Fm-3m LiH(100)/Cmcm SnSe(010) heterointerface by ML-r2SCAN+rVV10 with HSE06 band edges -> valence band lineup (LiH measured from SnSe) -0.98 eV
Pnma PbBr<sub>2</sub>(001)/I4/mmm Ca<sub>4</sub>P<sub>2</sub>O(110) heterointerface by ML-r2SCAN+rVV10 with HSE06 band edges -> valence band lineup (PbBr<sub>2</sub> measured from Ca<sub>4</sub>P<sub>2</sub>O) -2.45 eV
Pnnm CaBr<sub>2</sub>(110)/R-3m RbLaSe<sub>2</sub>(0001) heterointerface by ML-r2SCAN+rVV10 with HSE06 band edges -> valence band lineup (CaBr<sub>2</sub> measured from RbLaSe<sub>2</sub>) -4.46 eV
Cmce P(010)/P4<sub>2</sub>/ncm BBr(001) heterointerface by ML-r2SCAN+rVV10 with HSE06 band edges -> valence band lineup (P measured from BBr) 1.77 eV